According to ML-RPBE, the (1-20) face of V8Ni5GeC2 [No. 2] has an E_ads(H) from RPBE of -0.82 eV.
According to ML-r²SCAN, the (105) face of Nb21Ni14Ge8B6 [No. 139] has an E_ads(F) from r2SCAN of -2.38 eV.
According to ML-RPBE, the (10-14) face of Ti-Ir-Pd compound Ti3Ir3Pd2 [No. 160] has an E_ads(H) from RPBE of -0.62 eV.
At the ML-r²SCAN level, the (11-1) surface of In3Se4Te [Cm] shows a r2SCAN E_ad(CO) of -0.41 eV.
According to ML-RPBE, the (100) face of Sr2YTcO6 (strontium yttrium technetium oxide) [No. 225] has an E_ads(H) from RPBE of -0.49 eV.
At the ML model of the study of adsorption in HSE06 (starting from r2SCAN's structures) level, the (021) face of Hf5MgN6 (hafnium magnesium nitride) [No. 12] shows a H adsorption energy (HSE06) of -0.83 eV.
At the ML-r²SCAN level, the (10-10) face of NpTi2Ga2Pd8Rh2 [No. 164] shows an E_ads(F) from r2SCAN of -1.89 eV.
According to an ML model of the study of adsorption in HSE06+D4 (starting from r2SCAN's structures), the (110) face of Cr3HgP8 (chromium mercury phosphide) [No. 12] has an adsorption energy ΔE_F calculated with HSE06+D4 of -0.69 eV.
At the ML model of the study of adsorption in HSE06+D4 (starting from r2SCAN's structures) level, the (0001) face of Nb-Fe compound NbFe7 [No. 187] shows an adsorption energy ΔE_C calculated with HSE06+D4 of 1.44 eV.
According to ML-r²SCAN, the (001) face of RhGeO4 [No. 65] has an E_ads(H) from r2SCAN of -1.73 eV.
At the ML-RPBE level, the (11-20) face of Sc-Hf-Lu-Al compound ScHfLuAl [No. 160] shows an E_ads(O) from RPBE of -3.37 eV.
At the ML model of the study of adsorption in HSE06+D4 (starting from r2SCAN+rVV10's structures) level, the (31-1) face of Hf2Cr2Ge3 (hafnium chromium germanide) [No. 12] shows an adsorption energy ΔE_O calculated with HSE06+D4 of -1.84 eV.
At the ML-r²SCAN level, the (001) face of LiBaGa3N4 (lithium barium gallium nitride) [No. 10] shows a r2SCAN E_ad(NH3) of -0.92 eV.
According to ML-r²SCAN, the (001) face of Ni-Cr-Cu compound Ni5CrCu2 [No. 139] has an E_ads(F) from r2SCAN of -0.67 eV.
According to ML-BEEF-vdW, on RPBE's structures, the (100) face of La2Pt3Si (lanthanum platinum silicide) [No. 25] has an adsorption energy ΔE_H calculated with the BEEF-vdW functional of -0.45 eV.
According to ML-RPBE, the (001) face of Cu-Ru-Sn compound Cu4Ru3Sn [No. 123] has an E_ads(N) from RPBE of 0.85 eV.